Surrogate-model predictions

When Sn on Hf's site next to Y on Hf's site in HfO2 (Pca21) is calculated with ML-estimated HSE06 (remark: shallow levels aren't counted), the transition level (-3/-1) above E<sub>v</sub> is 4.8 eV.

When a Se–F defect pair (Se<sub>As</sub>–F<sub>As</sub>) in GaAs is calculated with surrogate HSE06 (remark: shallow levels aren't counted), the transition level (+1/+3) above E<sub>v</sub> is 0.33 eV.